At the ML-r2SCAN with HSE06 band edges level, a C-on-O substitution in KAg2As3O9 in P-1 (in the growth regime where the defect forms most readily) (remark: further charges may be stable) shows an energy of formation for net charge +2 with the electron chemical potential at the VBM of 4.11 eV.
According to ML-r2SCAN with HSE06 band edges, an O vacancy defect in TiMn2O6 in C2/c (in the growth regime where the defect forms most readily) (remark: further charges may be stable) has an energy of formation for net charge +2 with the electron chemical potential at the VBM of -2.25 eV.
At the ML-r2SCAN+rVV10 with HSE06 band edges level, an O self-interstitial in TaOF3 in Cmcm (in the growth regime where the defect forms most readily) (remark: further charges may be stable) shows an energy of formation for net charge +2 with the electron chemical potential at the VBM of 0.50 eV.
At the ML-r2SCAN+rVV10 with HSE06 band edges level, a Ce-on-Cd substitution in BeCd3Te4 in P-4m2 (in the growth regime where the defect forms most readily) (remark: further charges may be stable) shows an energy of formation for net charge +2 with the electron chemical potential at the VBM of 0.88 eV.
According to ML-r2SCAN with HSE06 band edges, Mo on the Te site in La2MoO4(TeO3) in P21 (in the growth regime where the defect forms most readily) (remark: further charges may be stable) has an energy of formation for net charge +2 with the electron chemical potential at the VBM of -1.97 eV.
At the ML-r2SCAN with HSE06 band edges level, an O vacancy defect in C4H16B5NO11 in P1 (in the growth regime where the defect forms most readily) (remark: further charges may be stable) shows an energy of formation for net charge +2 with the electron chemical potential at the VBM of -3.34 eV.
According to ML-r2SCAN with HSE06 band edges, a Sn-on-As substitution in Ca2GaAsO6 in I4/m (in the growth regime where the defect forms most readily) (remark: further charges may be stable) has an energy of formation for net charge +2 with the electron chemical potential at the VBM of 1.37 eV.
According to ML-r2SCAN+rVV10 with HSE06 band edges, In on the Ag site in AgZnInSe3 in Cc (in the growth regime where the defect forms most readily) (remark: further charges may be stable) has an energy of formation for net charge +2 with the electron chemical potential at the VBM of -0.69 eV.
At the ML-r2SCAN with HSE06 band edges level, interstitial Ta in GdTa3O9 in C2/m (in the growth that favours it most) (remark: further charges may be stable) shows an energy of formation for net charge +2 with the electron chemical potential at the VBM of -4.00 eV.
According to ML-r2SCAN with HSE06 band edges, vanadium on the Hg site in Ag3HgVO4 in R3m (in the growth regime where the defect forms most readily) (remark: further charges may be stable) has an energy of formation for net charge +2 with the electron chemical potential at the VBM of 1.76 eV.
At the ML-r2SCAN+rVV10 with HSE06 band edges level, Se on the Be site in BeZnSn3Se9 in P-1 (in the growth regime where the defect forms most readily) (remark: further charges may be stable) shows an energy of formation for net charge +2 with the electron chemical potential at the VBM of 0.30 eV.
At the ML-r2SCAN+rVV10 with HSE06 band edges level, a Te vacancy defect in Al2TeSe in P-6m2 (in the growth regime where the defect forms most readily) (remark: further charges may be stable) shows an energy of formation for net charge +2 with the electron chemical potential at the VBM of 1.90 eV.